amorphous Ca93Sc7 oxide; ML-r2SCAN meta-GGA (remark: a learned potential made the glass); static dielectric constant: 14.0
amorphous Zn62Al21In17 oxide; ML-r2SCAN meta-GGA (remark: a learned potential made the glass); static dielectric constant: 12.1
amorphous Co44Si38B18 oxide; ML-r2SCAN meta-GGA (remark: a learned potential made the glass); static dielectric constant: 6.32
amorphous Sr31Zr27K23Co19 oxynitride with 82% N; ML-r2SCAN meta-GGA (remark: a learned potential made the glass); static dielectric constant: 15.4
amorphous Hf80Ti12Si8 oxide; ML-r2SCAN meta-GGA (remark: a learned potential made the glass); static dielectric constant: 18.3
non-crystalline Hf-Al-O-N (cation ratio Hf:Al = 54:46, N/(N+O) = 0.29); ML-r2SCAN meta-GGA (remark: a learned potential made the glass); static dielectric constant: 16.5
amorphous Si70B24Al6 oxynitride with 50% N; ML-r2SCAN meta-GGA (remark: a learned potential made the glass); static dielectric constant: 5.81
non-crystalline La$_{0.37}$Hf$_{0.31}$Al$_{0.19}$Bi$_{0.13}$O$_x$; ML-r2SCAN meta-GGA (remark: a learned potential made the glass); static dielectric constant: 20.7
amorphous Si65Y26Al9 oxide; ML-r2SCAN meta-GGA (remark: a learned potential made the glass); static dielectric constant: 7.37
non-crystalline Zr$_{0.5}$Si$_{0.24}$La$_{0.17}$Ti$_{0.09}$O$_x$; ML-r2SCAN meta-GGA (remark: a learned potential made the glass); static dielectric constant: 18.0
non-crystalline Zn$_{0.36}$Ti$_{0.32}$Ba$_{0.18}$Ta$_{0.14}$O$_x$; ML-r2SCAN meta-GGA (remark: a learned potential made the glass); static dielectric constant: 17.8
amorphous La46Si16Te38; ML-r2SCAN meta-GGA (remark: a learned potential made the glass); static dielectric constant: 22.9